Estimates, from a fitted model

# ML-estimated thermal conductivity [W/m·K]; ML-estimated CTE [10⁻⁶/K]; ML-estimated bulk modulus B [GPa]; ML-estimated atomic volume [Å³]; ML-estimated formation enthalpy [eV per atom]
LiY0.9Lu0.1F4: 4.90 12.3 80 11.9 -4.06
DyS3TlZn: 0.93 12.9 41 24 -1.41
CsInMnSe3: 0.77 17.8 21 32 -1.01
Ag3SiP7: 1.60 9.7 72 19.0 -0.13
Yb2Ge2I7: 0.62 22.7 17 38 -1.09
CaNi2As1.93P0.07: 30.1 17.5 90 16.3 -0.70
Pd3SnP7: 5.5 9.1 110 17.6 -0.36
BAs0.9Bi0.1: 203 3.9 140 14.3 -0.06